Estimates from a network trained on simulations.

[ML-HSE06 with spin–orbit coupling] In0.25Al0.625Ga0.125As0.0625Sb0.9375/In0.0625Ga0.9375Sb, coherently strained to (001)-oriented GaSb (remark: this method failed a lab check): barrier height for electrons going from the first layer to the second layer = -0.51 eV
[ML-r2SCAN+rVV10 with HSE06 band edges] ditantalum nitride (10-10)/PbTi3O7(100) interface (remark: this method failed a lab check): n-type SBH = 0.36 eV